AlSb (space group P3m1, no. 156) was studied in ML-r2SCAN meta-GGA, where its mean linear CTE at 300 K equals 4.9 ppm/°C.
Within ML-r2SCAN meta-GGA, Ni$_3$Ge (space group Fm$\bar{3}$m, no. 225) is found to have a mean linear CTE at 300 K of 14.0 ppm/°C.
Cd2Mn3O8 (space group C2/m) was studied in ML-r²SCAN+U, where its mean linear CTE at 300 K equals 6.3 ppm/°C.
Ag$_2$AlO(BO$_3$) (space group Pna2$_1$, no. 33) was studied in ML-r²SCAN, quasi-harmonic to first order, where its direction-averaged linear expansion coefficient α$_L$(300 K) computed with the r2SCAN functional equals 8.3 ppm/°C.